Estimates, from a fitted model

For each compound: ML-estimated static dielectric constant; ML-estimated thermal conductivity [W/(cm K)]; ML-estimated volume per atom V₀ [Å³]; ML-estimated formation enthalpy [eV/atom]; ML-estimated bulk modulus [GPa]
RuVEuO6: 17.1, 0.0357, 12.44, -2.39, 128
TaClO2: 29.8, 0.0441, 17.13, -2.67, 61
CdGd2Te4: 14.9, 0.0112, 34.1, -1.28, 42.7
Cu2C17BrN13: 3.36, 0.0333, 16.28, 0.43, 22.3
MgMnCe2O6: 21.2, 0.0314, 11.75, -3.25, 158
Tl2CO3: 15.4, 0.0110, 17.88, -1.17, 26.3
MoBaO2S: 17.5, 0.0398, 16.57, -2.27, 112
Zn3TmK2As5O18: 8.3, 0.0198, 14.23, -1.92, 59
Tl2Hf2S5: 45.5, 0.0114, 24.5, -1.35, 41.9
HfCdO3: 19.2, 0.053, 12.74, -2.83, 168
CaH2Br2O7: 7.1, 0.0122, 13.23, -0.83, 33.3
ZnZr0.38Hf0.62O3: 23.7, 0.0315, 11.54, -2.99, 172
AuClF6: 4.36, 0.0112, 15.80, -0.88, 12.5
Ho2.97Gd0.03SbO3: 22.6, 0.0167, 18.45, -3.12, 100
Cu0.23Mn0.77SeO3: 9.4, 0.0200, 13.93, -1.33, 47.1
Ba1.812H2.4609I0.1571Br: 10.0, 0.0155, 23.1, -1.29, 28.3
BiVB4Te4O14: 14.5, 0.0203, 13.98, -1.80, 47.0
SrGe2PbO6: 15.6, 0.0170, 14.42, -2.13, 85
MgNd12H10O24 (P21/c, No. 14): 19.0, 0.0181, 12.30, -2.90, 101
Ba2Mg0.96Zn0.04WO6: 18.4, 0.0383, 13.31, -3.01, 136
Mg4K6Si4O15: 7.1, 0.0223, 14.26, -2.90, 67
CaHfNb2O8: 23.6, 0.0206, 11.98, -3.29, 151
NaSbZnO4 (P4122, No. 91): 9.3, 0.0404, 12.25, -1.85, 102
NiSr2Si2O7: 8.4, 0.0269, 13.62, -3.01, 105